{"compound": "Ba₀.₅Sr₀.₅ZrO₃/KTa₀.₂₅Sb₀.₇₅O₃ interface (substrate: Ca₀.₅Pb₀.₅Hf₀.₂₅Sn₀.₇₅O₃(001))", "method": "an ML model of a dielectric-dependent hybrid + SOC", "remark": "this method failed a lab check", "conduction-band offset (KTa₀.₂₅Sb₀.₇₅O₃ minus Ba₀.₅Sr₀.₅ZrO₃) [eV]": -2.85}
{"compound": "AgCu₃Ga₄Te₈", "space_group": "C2/m", "method": "ML-r²SCAN+rVV10", "electron effective mass m* [m_e]": 0.149}
{"compound": "YSi₂ (101̄1) (P6/mmm) on a FeSi (100) (P2₁3) substrate", "method": "ML-r²SCAN+rVV10 with HSE06 band edges", "remark": "this method failed a lab check", "Schottky barrier height for electrons [eV]": 0.79}
{"compound": "P63/mmc GaS(0001) on F-43m AgI(111)B", "method": "ML-r²SCAN+rVV10 with HSE06 band edges", "valence-band offset (GaS minus AgI) [eV]": -0.62}
{"compound": "Ba₂BrF₇Zn₂", "space_group": "P2₁/m", "method": "ML-r²SCAN", "ε_elec from r2SCAN": 2.68}
{"compound": "Hf₆InSb", "space_group": "P31c", "method": "ML-r²SCAN", "modulus of rigidity [GPa]": 48.9}
{"compound": "GaLaN₂", "space_group": "P2₁/c", "method": "ML-r²SCAN", "ε_elec from r2SCAN": 6.94}
{"compound": "GaAs (110) contacted by Hf₅Si₃", "method": "ML-r²SCAN with HSE06 band edges", "remark": "this method failed a lab check", "Schottky barrier height for electrons [eV]": 0.48}